These calculated values have been blurred a little, so none is exact

Task: estimate the approximate HSE06 hybrid DFT result for F(O)-F(i) in α-quartz silicon dioxide in P3221, no. 154.
Answer: (0/−2) thermodynamic transition level above the valence band edge 6.63 eV